ML-DFT (r2SCAN) gives hexagonal TaCo2 (space group P6422, #181) an average linear thermal expansion coefficient at 300 K of 8.1 10⁻⁶/K. ML-r2SCAN+rVV10, quasi-harmonic to first order predicts that trigonal InGaSb4 (space group P3m1, #156) has a r2SCAN-calculated average linear thermal expansivity at T = 300 K of 8.4 10⁻⁶/K. ML-r2SCAN+rVV10, quasi-harmonic to first order gives orthorhombic CsDyZnS3 (space group Cmcm, #63) a r2SCAN-calculated average linear thermal expansivity at T = 300 K of 18.0 10⁻⁶/K. ML-r2SCAN+rVV10, quasi-harmonic to first order predicts that Li2BeMo2Si3N8 (space group P63/mmc) has a r2SCAN-calculated average linear thermal expansivity at T = 300 K of 6.0 10⁻⁶/K. ML-r2SCAN, quasi-harmonic to first order gives Mn7Ga16Ge8Te (space group Cmcm) a r2SCAN-calculated average linear thermal expansivity at T = 300 K of 17.6 10⁻⁶/K. ML-r2SCAN+rVV10 gives orthorhombic YTiS3 (space group Pnma, #62) an average linear thermal expansion coefficient at 300 K of 10.8 10⁻⁶/K. ML-DFT (r2SCAN) gives monoclinic Zn2Ga2S5 (space group Pc, #7) an average linear thermal expansion coefficient at 300 K of 8.1 10⁻⁶/K. ML-DFT (r2SCAN) gives Sc2HgN (space group Cmcm) an average linear thermal expansion coefficient at 300 K of 10.9 10⁻⁶/K. ML-r2SCAN+rVV10, quasi-harmonic to first order predicts that tetragonal CdZn4Se5 (space group I-4, #82) has a r2SCAN-calculated average linear thermal expansivity at T = 300 K of 6.7 10⁻⁶/K. ML-r2SCAN, quasi-harmonic to first order gives monoclinic BeInBO4 (space group Cm, #8) a r2SCAN-calculated average linear thermal expansivity at T = 300 K of 5.0 10⁻⁶/K. ML-DFT (r2SCAN) gives cubic V3Si (space group Pm-3n, #223) an average linear thermal expansion coefficient at 300 K of 7.2 10⁻⁶/K. ML-r2SCAN+rVV10 gives Hf6GaSb (space group Pm-3) an average linear thermal expansion coefficient at 300 K of 8.4 10⁻⁶/K. ML-r2SCAN, quasi-harmonic to first order gives orthorhombic HfZr3C4 (space group Cmmm, #65) a r2SCAN-calculated average linear thermal expansivity at T = 300 K of 5.9 10⁻⁶/K. ML-DFT (r2SCAN) predicts that Sc7In3Ga14Sb8As16 (space group Pmma) has an average linear thermal expansion coefficient at 300 K of 8.4 10⁻⁶/K. ML-r2SCAN, quasi-harmonic to first order predicts that Pd2PtAg5 (space group Ccce) has a r2SCAN-calculated average linear thermal expansivity at T = 300 K of 15.3 10⁻⁶/K. ML-r2SCAN, quasi-harmonic to first order gives Ti2Ge2PbS (space group R-3m) a r2SCAN-calculated average linear thermal expansivity at T = 300 K of 13.7 10⁻⁶/K. ML-DFT (r2SCAN) predicts that orthorhombic Au3Sb2 (space group Ibam, #72) has an average linear thermal expansion coefficient at 300 K of 16.0 10⁻⁶/K. ML-r2SCAN, quasi-harmonic to first order predicts that trigonal Ag2ScInO4 (space group P-3m1, #164) has a r2SCAN-calculated average linear thermal expansivity at T = 300 K of 6.0 10⁻⁶/K. ML-r2SCAN, quasi-harmonic to first order predicts that trigonal Li2YAg2Te4 (space group P-3m1, #164) has a r2SCAN-calculated average linear thermal expansivity at T = 300 K of 19.0 10⁻⁶/K. ML-r2SCAN+rVV10 gives rhombohedral Sn4TeSe3 (space group R3m, #160) an average linear thermal expansion coefficient at 300 K of 13.5 10⁻⁶/K. ML-r2SCAN, quasi-harmonic to first order predicts that Na2Mg3Pb2 (space group Pmma) has a r2SCAN-calculated average linear thermal expansivity at T = 300 K of 27.0 10⁻⁶/K. ML-DFT (r2SCAN) predicts that cubic BeThO3 (space group Pm-3m, #221) has an average linear thermal expansion coefficient at 300 K of 11.3 10⁻⁶/K. ML-r2SCAN+rVV10, quasi-harmonic to first order gives rhombohedral CsSbTe2 (space group R-3m, #166) a r2SCAN-calculated average linear thermal expansivity at T = 300 K of 22.9 10⁻⁶/K. ML-r2SCAN, quasi-harmonic to first order gives trigonal Hf8CoSi3 (space group P-3m1, #164) a r2SCAN-calculated average linear thermal expansivity at T = 300 K of 7.8 10⁻⁶/K. ML-DFT (r2SCAN) gives rhombohedral Hf2AlC (space group R3m, #160) an average linear thermal expansion coefficient at 300 K of 6.5 10⁻⁶/K. ML-r2SCAN+U predicts that hexagonal Sc2HfCO2 (space group P63/mmc, #194) has an average linear thermal expansion coefficient at 300 K of 7.7 10⁻⁶/K. ML-r2SCAN, quasi-harmonic to first order predicts that HfC (space group Fm-3m) has a r2SCAN-calculated average linear thermal expansivity at T = 300 K of 5.4 10⁻⁶/K. ML-DFT (r2SCAN) gives Ba3ZnSb2O9 (space group P63/mmc) an average linear thermal expansion coefficient at 300 K of 12.9 10⁻⁶/K. ML-DFT (r2SCAN) gives tetragonal Y4AuN3 (space group I41, #80) an average linear thermal expansion coefficient at 300 K of 9.2 10⁻⁶/K. ML-DFT (r2SCAN) gives orthorhombic Zr5B6 (space group Cmmm, #65) an average linear thermal expansion coefficient at 300 K of 5.8 10⁻⁶/K. ML-DFT (r2SCAN) gives orthorhombic Ti2Rh3Ge (space group Cmmm, #65) an average linear thermal expansion coefficient at 300 K of 10.3 10⁻⁶/K. ML-r2SCAN, quasi-harmonic to first order gives monoclinic C2H7AgN6O (space group P21/c, #14) a r2SCAN-calculated average linear thermal expansivity at T = 300 K of 21.3 10⁻⁶/K.